Compound & Space group & Functional & Result \\
\hline
Y2Pt3Ga & Pmm2 & ML-r2SCAN meta-GGA & permittivity at 633 nm (ε2) 14 \\
ScNb$_3$Mo$_5$Au$_8$ & P6$_3$ & ML-r2SCAN meta-GGA & elastic constant (C13) 131 GPa \\
HfGa$_{14}$Co$_3$RhAu & P4/nmm & ML-r2SCAN meta-GGA & interband ε2 (1 eV) 35 \\
Ag$_3$S$_4$ & C2/m & ML-r2SCAN meta-GGA & interband ε2 (3 eV) 3.4 \\